YScB2N4 (R-3m) | an ML model of an optimally tuned hybrid with spin-orbit coupling | predicted band gap 3.73 eV
AgIrPt2Rh4 (Cmcm) | ML-HSE06 | predicted band gap 0.00 eV
Ge2B2O7 (C2) | ML-HSE06 | predicted band gap 6.38 eV
(Br5)(PF6) (C2/c) | ML-HSE06 | predicted band gap 2.82 eV
LiU3S4Cl2 (P-1) | ML-HSE06 | predicted band gap 0.75 eV
RbTmP4O12 (P2_1/c) | ML-DD-RSH-CAM with spin-orbit coupling (remark: 4f levels left out) | predicted band gap 10.38 eV
HfP2O7 (P212121) | ML-G0W0 with spin-orbit coupling | predicted band gap 8.89 eV
U3O7Se (Pm) | ML-HSE06 | predicted band gap 1.94 eV
Mg4Te3Se (P-4m2) | ML-HSE06+D3 | predicted band gap 3.10 eV
CoNi9Sb2 (P4/mmm) | ML-HSE06 | predicted band gap 0.00 eV
Nd2YH3O3 (Imm2) | ML-HSE06 (remark: 4f levels left out) | predicted band gap 4.06 eV
CsGe3O6 (C2/c) | ML-HSE06 | predicted band gap 3.34 eV
Cs3KMg2Sn2 (Pm) | ML-HSE06 | predicted band gap 0.49 eV
Mg3Zn3Ge2Te5S5 (P1) | ML-HSE06 | predicted band gap 2.01 eV
RbCoCO3 (Ibca) | ML-HSE06 | predicted band gap 4.20 eV
AgSbTe3 (P2_1/m) | ML-HSE06 | predicted band gap 0.00 eV
SiMg2Te2Se2 (P-1) | ML-HSE06 | predicted band gap 2.27 eV
Ac3ScO6 (Ia-3) | ML-HSE06 | predicted band gap 3.65 eV
Tl2CdCl8 (C2/m) | ML-HSE06 | predicted band gap 2.86 eV
Cd7Ga7SnGe2Te32Pb15 (P1) | ML-G0W0 with spin-orbit coupling | predicted band gap 0.66 eV
Sr3MnO5 (P4/nmm) | ML-HSE06 | predicted band gap 2.32 eV
Ga2S3 (I4_1md) | ML-HSE06 | predicted band gap 3.52 eV
N17H13SO2 (P21) | ML-HSE06 | predicted band gap 5.35 eV
C4H2S3 (P2_12_12_1) | ML-HSE06 | predicted band gap 2.95 eV